Estimated by a model fitted to DFT

Ti on Al's site next to interstitial Fe in alpha-Al2O3 (R-3c) was studied in ML-estimated HSE06, where its binding energy for E_F pinned at the valence band's top equals -1.31 eV.

N on C's site next to Te on Si's site in 4H-SiC was studied in ML-HSE06, where its binding energy (positive if they attract) (Fermi level at the conduction band's bottom) equals 1.51 eV.

Within surrogate HSE06, a C atom at an interstitial site paired with a Li interstitial in m-HfO2 (remark: shallow levels aren't counted) is found to have a (-2/-3) level measured from the valence band maximum of 5.45 eV.

Within estimated HSE06, the first-neighbour pair formed by the Cl_i defect and interstitial Li in Si-I is found to have a binding energy (positive if they attract) (Cl_i(0) + Li_i(+1) + e⁻ → Cl_i–Li_i(0)) of 0.68 eV.